Predictions of a model fitted to DFT for possibly hypothetical materials (not calculations)

Na2PdCl4 (space group Cmce, no. 64)
functional: ML-r2SCAN shifted to the HSE06 gap
refractive index at 589 nm: 1.83